P-3m1 SiTe2(0001) on Fm-3m CeO2(110) was studied in ML-r2SCAN+rVV10 with HSE06 band edges (remark: this method failed a lab check), where its n-type SBH equals 2.26 eV.
Within ML-r2SCAN+rVV10 with HSE06 band edges, a cubic Ta (111) contact to hexagonal BN (0001) (remark: this method failed a lab check) is found to have an n-type SBH of 1.62 eV.
Within ML-r2SCAN+rVV10 with HSE06 band edges, P-6m2 WN(10-10) on Fm-3m MgO(100), fit 2 (remark: this method failed a lab check) is found to have an n-type SBH of 3.49 eV.
Within ML-r2SCAN+rVV10 with HSE06 band edges, Pm-3m ScPd3(111) on Pcca BiGaO3(001) (remark: this method failed a lab check) is found to have an n-type SBH of 0.61 eV.
an orthorhombic ScSi (111) contact to cubic SnTe (100), coincidence cell 2 was studied in ML-r2SCAN+rVV10 with HSE06 band edges (remark: this method failed a lab check), where its n-type SBH equals 0.29 eV.
Pm-3m HfRu(110) on Pm-3m BaSnO3(100), fit 2 was studied in ML-r2SCAN+rVV10 with HSE06 band edges (remark: this method failed a lab check), where its n-type SBH equals -0.73 eV.
Within ML-r2SCAN+rVV10 with HSE06 band edges, a cubic ScSe (100) contact to trigonal InSiTe3 (0001) (remark: this method failed a lab check) is found to have an n-type SBH of -0.03 eV.
Within ML-r2SCAN+rVV10 with HSE06 band edges, a cubic LaMg3 (111) contact to monoclinic Te2O5 (001) (remark: this method failed a lab check) is found to have an n-type SBH of 0.30 eV.